{"compound": "Rb3CsTl2H6", "space_group": "P-3m1", "method": "ML-r2SCAN shifted to the HSE06 gap", "zero-frequency electronic refractive index": 2.02}
{"compound": "TaSeI3", "space_group": "P-421m", "method": "ML-r2SCAN+rVV10 shifted to the HSE06 gap", "zero-frequency electronic refractive index": 2.61}
{"compound": "HfMnBr₆", "space_group": "P3̄1c, No. 163", "method": "ML-r2SCAN+U+rVV10 shifted to the HSE06 gap", "zero-frequency electronic refractive index": 2.01}
{"compound": "CdTlSbCl₃F₃", "space_group": "C2, No. 5", "method": "ML-r2SCAN+rVV10 shifted to the HSE06 gap", "zero-frequency electronic refractive index": 1.87}
{"compound": "Hf₃Na₄S₈", "space_group": "R3̄m, No. 166", "method": "ML-r2SCAN shifted to the HSE06 gap", "zero-frequency electronic refractive index": 2.39}
{"compound": "YNaF₄", "space_group": "I4₁/a, No. 88", "method": "ML-r2SCAN shifted to the HSE06 gap", "zero-frequency electronic refractive index": 1.464}
{"compound": "TiPbRb₂O₄", "space_group": "R3m, No. 160", "method": "ML-r2SCAN shifted to the HSE06 gap", "zero-frequency electronic refractive index": 1.86}
{"compound": "Sb₄Te₅Br₂", "space_group": "P2₁/c, No. 14", "method": "ML-r2SCAN+rVV10 shifted to the HSE06 gap", "zero-frequency electronic refractive index": 3.80}
{"compound": "Sr₃BO₃As", "space_group": "P6₃/mmc, No. 194", "method": "ML-r2SCAN shifted to the HSE06 gap", "zero-frequency electronic refractive index": 2.16}
{"compound": "K3AmBi2S6", "space_group": "C2/m", "method": "ML-r2SCAN shifted to the HSE06 gap + spin-orbit coupling", "zero-frequency electronic refractive index": 2.44}
{"compound": "Sn₂NaBr₅", "space_group": "I4/mcm, No. 140", "method": "ML-r2SCAN+rVV10 shifted to the HSE06 gap", "zero-frequency electronic refractive index": 2.30}
{"compound": "Ca₂RbCs₂Cl₇", "space_group": "C2/m, No. 12", "method": "ML-r2SCAN+rVV10 shifted to the HSE06 gap", "zero-frequency electronic refractive index": 1.61}
{"compound": "CeTlCl₅", "space_group": "C2/c, No. 15", "method": "ML-r2SCAN+rVV10 shifted to the HSE06 gap", "zero-frequency electronic refractive index": 2.01}
{"compound": "AlC₄N₂H₄I₃", "space_group": "P1̄, No. 2", "method": "ML-r2SCAN+rVV10 shifted to the HSE06 gap", "zero-frequency electronic refractive index": 1.90}
{"compound": "Al2SnO4F2", "space_group": "Pnma", "method": "ML-r2SCAN shifted to the HSE06 gap", "zero-frequency electronic refractive index": 1.67}
{"compound": "CrAcBa₂O₆", "space_group": "C2/m, No. 12", "method": "ML-r2SCAN shifted to the HSE06 gap", "zero-frequency electronic refractive index": 2.31}
{"compound": "K₅CsAs₂", "space_group": "R3, No. 146", "method": "ML-r2SCAN+rVV10 shifted to the HSE06 gap", "zero-frequency electronic refractive index": 2.55}
{"compound": "Sr₂SiS₄", "space_group": "P2₁/c, No. 14", "method": "ML-r2SCAN+rVV10 shifted to the HSE06 gap", "zero-frequency electronic refractive index": 2.16}
{"compound": "SnBiTlS₃", "space_group": "P2₁/m, No. 11", "method": "ML-r2SCAN+rVV10 shifted to the HSE06 gap", "zero-frequency electronic refractive index": 3.46}
{"compound": "Sb₂O₅Se", "space_group": "P1̄, No. 2", "method": "ML-r2SCAN shifted to the HSE06 gap", "zero-frequency electronic refractive index": 2.12}
{"compound": "Al4Cu6As5O20", "space_group": "P2221", "method": "ML-r2SCAN shifted to the HSE06 gap", "zero-frequency electronic refractive index": 1.93}
{"compound": "Tl₆Zr₂Y₃Gd₃S₁₆", "space_group": "Immm, No. 71", "method": "ML-r2SCAN+rVV10 shifted to the HSE06 gap", "zero-frequency electronic refractive index": 2.68}
{"compound": "KSrO₂", "space_group": "C2/m, No. 12", "method": "ML-r2SCAN shifted to the HSE06 gap", "zero-frequency electronic refractive index": 1.68}
{"compound": "C12H12HgI2S2", "space_group": "P-1", "method": "ML-r2SCAN+rVV10 shifted to the HSE06 gap", "zero-frequency electronic refractive index": 1.97}